F-43m BN(110) on I-4 Ni3P(100); ML-r²SCAN+rVV10; shortest interfacial contact distance 1.9 angstrom